Estimates, from a fitted model

Columns: ML-estimated bandgap [eV]; ML-estimated heat of formation [eV per atom]; ML-estimated volume per atom [Å³]; ML-estimated Debye temperature θ_D [K]
Cs3AsSe3, 2.4, -1.10, 39.4, 120
EuCdSiS4, 2.6, -1.37, 23.4, 255
Ba4Ir3S10, 1.0, -1.32, 23.7, 225
Eu(TlSe2)2, 0.8, -0.84, 28.4, 135
HfZnBr6, 3.7, -1.47, 30.3, 135
EuZn0.63Sc0.07P2 (P4/nmm, #129), 0.69, -1.01, 22.0, 295
BiSBr0.92Cl0.08, 1.9, -0.58, 26.6, 150
Cd3As0.73P1.27, 0.32, -0.20, 23.9, 206